Estimates from a network trained on simulations for known or invented materials.

WB on AlN(0001) by ML-r²SCAN with HSE06 band edges (remark: this method failed a lab check) → electron injection barrier 2.82 eV
Ni contact on SiGe(001) by ML-r²SCAN with HSE06 band edges (remark: this method failed a lab check) → electron injection barrier 0.70 eV
PdCoO2 contact on AlN(10-10) by ML-r²SCAN with HSE06 band edges (remark: this method failed a lab check) → electron injection barrier 3.86 eV
ZrCu5 contact on InAlAs2(001) by ML-r²SCAN with HSE06 band edges (remark: this method failed a lab check) → electron injection barrier 0.43 eV
PdGa5 contact on SiGe(110) by ML-r²SCAN with HSE06 band edges (remark: this method failed a lab check) → electron injection barrier 0.89 eV
Co2Si contact on Si(001), with P segregated at the interface by ML-r²SCAN with HSE06 band edges (remark: this method failed a lab check) → electron injection barrier 0.50 eV
Ni3B contact on Si(001), with O segregated at the interface by ML-r²SCAN with HSE06 band edges (remark: this method failed a lab check) → electron injection barrier 0.57 eV
AuPb3 contact on AlN(0001) by ML-r²SCAN with HSE06 band edges (remark: this method failed a lab check) → electron injection barrier 2.10 eV
TiB contact on GaN(000-1) by ML-r²SCAN with HSE06 band edges (remark: this method failed a lab check) → electron injection barrier 0.27 eV
Ti2In5 contact on SiGe(110) by ML-r²SCAN with HSE06 band edges (remark: this method failed a lab check) → electron injection barrier 0.66 eV
Co2Si contact on In2AsP(110) by ML-r²SCAN with HSE06 band edges (remark: this method failed a lab check) → electron injection barrier -0.19 eV
CoSn2 contact on BAs(001) by ML-r²SCAN with HSE06 band edges (remark: this method failed a lab check) → electron injection barrier 1.36 eV
RuB2 contact on GaAs(110) by ML-r²SCAN with HSE06 band edges (remark: this method failed a lab check) → electron injection barrier 0.52 eV
TaPt3 contact on SiGe(001) by ML-r²SCAN with HSE06 band edges (remark: this method failed a lab check) → electron injection barrier 0.75 eV
ZrPt3 contact on c-BN(110) by ML-r²SCAN with HSE06 band edges (remark: this method failed a lab check) → electron injection barrier 2.96 eV
Cu2As contact on GaP(001) by ML-r²SCAN with HSE06 band edges (remark: this method failed a lab check) → electron injection barrier 1.29 eV
PtTe on α-Ga2O3(0001) by ML-r²SCAN with HSE06 band edges (remark: this method failed a lab check) → electron injection barrier 2.28 eV
Nb6C5 contact on Si(001), with N segregated at the interface by ML-r²SCAN with HSE06 band edges (remark: this method failed a lab check) → electron injection barrier 0.37 eV
Nb3Ga on H-terminated diamond(001) by ML-r²SCAN with HSE06 band edges (remark: this method failed a lab check) → electron injection barrier 4.87 eV
V2C contact on 4H-SiC(000-1) by ML-r²SCAN with HSE06 band edges (remark: this method failed a lab check) → electron injection barrier 1.47 eV
VB on InAs(001) by ML-r²SCAN with HSE06 band edges (remark: this method failed a lab check) → electron injection barrier -0.38 eV
NbPd3 contact on InAlAs2(001) by ML-r²SCAN with HSE06 band edges (remark: this method failed a lab check) → electron injection barrier 0.61 eV
Nb4N5 contact on 6H-SiC(0001) by ML-r²SCAN with HSE06 band edges (remark: this method failed a lab check) → electron injection barrier 1.00 eV
MoN contact on 4H-SiC(0001) by ML-r²SCAN with HSE06 band edges (remark: this method failed a lab check) → electron injection barrier 1.41 eV
PdSn on Si(110), with segregated Se by ML-r²SCAN with HSE06 band edges (remark: this method failed a lab check) → electron injection barrier 0.45 eV
ErPt2 contact on ZnO(0001) by ML-r²SCAN with HSE06 band edges (remark: this method failed a lab check; 4f levels left out) → electron injection barrier -0.53 eV
TiCu2Al on Ga2AsP(001) by ML-r²SCAN with HSE06 band edges (remark: this method failed a lab check) → electron injection barrier 0.84 eV
NbAl3 contact on diamond(001) by ML-r²SCAN with HSE06 band edges (remark: this method failed a lab check) → electron injection barrier 4.27 eV
Hf2Ga3 contact on AlSb(001) by ML-r²SCAN with HSE06 band edges (remark: this method failed a lab check) → electron injection barrier 0.97 eV
WIr3 on GaAs(001) by ML-r²SCAN with HSE06 band edges (remark: this method failed a lab check) → electron injection barrier 0.63 eV
RhPb contact on Ge(110) by ML-r²SCAN with HSE06 band edges (remark: this method failed a lab check) → electron injection barrier 0.64 eV
Ti3Pt5 on CdTe(001) by ML-r²SCAN with HSE06 band edges (remark: this method failed a lab check) → electron injection barrier 0.53 eV